Estimated by a model fitted to DFT

Within ML-r²SCAN+rVV10, Ge₂As₂Te₅(0001) with a HfW₂(111) overlayer (remark: this method failed a lab check: work of separation) is found to have a work of separation (WoS) of 2.67 J/m^2.
Pt₂Te₃(0001) with a bcc W(111) overlayer was studied in ML-r²SCAN+rVV10, where its work of separation (WoS) equals 2.04 J/m^2.
FeNi₃(110) with a TaAs₂(201̄) overlayer was studied in ML-r²SCAN+rVV10, where its work of separation (WoS) equals 3.34 J/m^2.
Within ML-r²SCAN+rVV10, Bi₂TeO₅(100) with a PaAs₂(001) overlayer (remark: this method failed a lab check: work of separation) is found to have a work of separation (WoS) of 1 J/m^2.
Ag₂ZnSiS₄(010) with an YOF(0001) overlayer was studied in ML-r²SCAN+rVV10, where its work of separation (WoS) equals 0.49 J/m^2.
Within ML-r²SCAN+rVV10, P-31m BaSb2O6(10-12) on Fm-3m RbI(100) is found to have a work of separation (WoS) of 0.54 J/m^2.
Within ML-r²SCAN+rVV10, CdTe(110) with a Pd₂₀Te₇(011̄2) overlayer (remark: this method failed a lab check: work of separation) is found to have a work of separation (WoS) of 1.13 J/m^2.
NbSe₂(0001) with a HfGe₂(001) overlayer was studied in ML-r²SCAN+rVV10, where its work of separation (WoS) equals 0.93 J/m^2.